Estimates, from a fitted model

# ML-estimated band gap [eV]; ML-estimated highest zone-centre phonon frequency [cm^-1]; ML-estimated volume per atom [Å³ per atom]; ML-estimated energy of formation [eV/atom]; ML-estimated static dielectric constant
Ho3AlS6 is 2.99 432 22.2 -2.10 13.1
ZnBaCu₄Ge₂S₈ is 2.29 406 20.2 -0.77 9.8
CaMn1.7Zn0.3As2 (P-3m1) is 1.08 253 21.2 -0.79 15.8
Pb₀.₇₉Bi₀.₂₁S (No. 225) is 0.33 136 26.3 -0.45 189
AgGaHfS₄ is 1.97 389 21.5 -1.12 15.7
Gd₂SrSe₄ (No. 220) is 2.21 207 26.5 -2.18 17.0
Al₀.₁₅Ga₁.₈₅O₃ is 5.08 787 10.43 -2.34 11.1
AgNbNa₂Ge₂O₇ is 3.10 883 13.52 -2.01 12.9
Mg₃Tl₂O₄ is 3.14 579 14.62 -2.13 17.2
MnBaP₄O₁₂ is 5.50 1262 13.50 -2.65 7.0
PbNa₂O₂ is 2.58 521 17.03 -1.40 12.3
Ba3Ge2(SO4)4 is 6.16 1112 14.09 -2.21 8.8
SnCdSb₂ is 0.09 190 33.9 -0.05 17.2
Ga₀.₉Hg₀.₀₂Sb₀.₉₈Te₀.₁ is 0.66 228 29.0 -0.21 17.2
Ga₄Hg₂Mn₂Te₁₁Zn is 1.16 245 30.6 -0.43 13.7
Sr₀.₉₆Ca₀.₀₄Te₀.₄₅Se₀.₃₅O₀.₂ is 3.10 291 30.0 -2.28 11.4
GaNd₃S₆ is 2.51 365 22.8 -2.03 16.9
H₂AuI₅O₁₅ is 2.49 1534 14.15 -0.37 9.8
CsFe₂S₂.₈₈O₀.₁₂ is 0.81 476 25.0 -0.93 10.9
B₂SbP is 1.73 778 14.50 -0.14 10.5
La2LiNbO6 is 4.02 749 12.82 -3.34 28.7
ZnCeB₅S₁₀ is 2.41 882 18.34 -0.89 9.5
Cs₂P₂PtSe₆ is 1.55 479 31.1 -0.70 8.3
AgMg₂LuSe₄ (No. 121) is 2.25 267 25.1 -1.37 10.0